## manganese in silver at 550 K
ML-r²SCAN results
ΔG_seg (bulk → GB): -0.01 eV

## La2Ti2SiO9 in C2/m, (201) surface
ML-r²SCAN+rVV10 results
ionization potential: 6.52 eV

## Ta4AsN3O16 in P212121
ML-r²SCAN results
ΔH_f: -1.97 eV atom⁻¹

## K2TlVF6 in P4/mmm, tetragonal
ML-r²SCAN+U and HSE06 results
electronic dielectric constant: 2.38

## Al2TeO6 in P-421m, tetragonal
ML-HSE results
estimated energy band gap: 4.21 eV

## RbBiNb2O7 in P4/mmm, tetragonal
ML-r²SCAN results
mean κ_lat at 300 K with no phonon–isotope scattering (r2SCAN phonon BTE): 2.59 W/(m K)

## ScHS2(21-30) slab in P63/mmc, hexagonal
ML-r²SCAN+rVV10 results
ionization potential: 6.22 eV

## KCo3Al6Si2 in P4mm, K and Si on each other's sites, charge: 0
ML-r²SCAN results
site-exchange energy for two neighboring atoms: 3.77 eV